CrAg2Te4 [Imma]
functional: ML-HSE
estimated bandgap: 0.00 eV

Ta3NbO10 [C2]
functional: an ML model of an optimally tuned hybrid with spin-orbit coupling
estimated bandgap: 4.34 eV